As2Te2S [R-3m], at 300 K / ML-r2SCAN+rVV10 / lattice component of thermal conductivity (κl) 1.54 W/mK